Surrogate-model predictions

surrogate r2SCAN+rVV10 run on interface between Zr(0001) and Sc-terminated ScB₂(0001) (aluminium diboride structure) (remark: this method has passed no lab check, and failed one on pairs that react) finished: interface separation energy = 3.1 J m-2
surrogate r2SCAN+rVV10 run on orthorhombic PdSi(011)/tetragonal TiGa₃(101) junction finished: work of separation per unit area = 2.4 J m-2
surrogate r2SCAN+rVV10 run on cuprite Cu₂O(110)/body-centered cubic Ag₃PO₄(110) junction finished: work of separation per unit area = 1.8 J m-2
surrogate r2SCAN+rVV10 run on orthorhombic CaBr₂(110)/half-Heusler HoNiSb(110) junction finished: work of separation per unit area = 0.6 J m-2